- ZnFe4Se5 (P21): ML-DFT-r2SCAN high-frequency dielectric constant ε∞ (r2SCAN) 9